Estimates, from a fitted model

# ML-estimated coefficient of thermal conductivity [W/(m K)]; ML-estimated volume per atom [Å³]; ML-estimated formation enthalpy [eV per atom]; ML-estimated compression modulus [GPa]; ML-estimated fusion temperature [kelvin]
Ce3Cu0.81Ge0.1Sn0.9S7: 1.01 23 -1.77 63 1600
cadmium tin germanide Cd8Sn3Ge: 22.6 25 -0.01 50 580
beryllium cadmium telluride BeCdTe2: 3.39 27 -0.44 51 1200
potassium magnesium telluride KMgTe: 3.21 33 -0.98 22.3 1200
NiO2: 61 9.8 -0.77 75 1300
calcium strontium fluoride Ca0.9Sr0.1F2: 5.2 13.8 -4.24 81 1500
thallium cobalt selenide TlCoSe2: 1.15 22 -0.36 44.0 1000
Zn3Ge2Te6 [P-31c]: 1.53 29 -0.34 33.4 890